Surrogate-model predictions

With ML-r2SCAN+rVV10, we obtain for Pm-3m CoAl(110) on P63mc CdBr2(0001) (remark: this method failed a lab check: work of separation) a separation work of 0.2 J/m2. With ML-r2SCAN+rVV10, we obtain for NbGe2(10-10) [P6222] grown on Ti3AlN(100) [Pm-3m] a separation work of 3.1 J/m2. With ML-r2SCAN+rVV10, we obtain for RuAl(110) on ZrO2(−111) (baddeleyite structure) (remark: this method failed a lab check: a work of adhesion's change between two substrates) an ideal work of separation (W_sep) of 1.5 J/m2. With ML-r2SCAN+rVV10, we obtain for Fm-3m KH(110) on Pm-3m BaSnO3(110) a separation work of 1.1 J/m2. With ML-r2SCAN+rVV10, we obtain for TiGa3(112) [I4/mmm] grown on CaCO3(10-14) [R-3c] (remark: this method failed a lab check: work of separation) a separation work of 0.7 J/m2. With ML-r2SCAN+rVV10, we obtain for YH2(111) [Fm-3m] grown on Rb2PtS2(011) [Immm] (remark: this method failed a lab check: work of separation) a separation work of 0.5 J/m2. Calculations on VH2(110) [Fm-3m] grown on Bi4Ge3O12(110) [I-43d] with ML-r2SCAN+rVV10 (remark: this method failed a lab check: work of separation) yield a separation work of 1.7 J/m2. Calculations on In(101)/IrO2(110) with ML-r2SCAN+rVV10 (remark: this method has passed no lab check, and failed one on pairs that react) yield an ideal work of separation (W_sep) of 2.3 J/m2.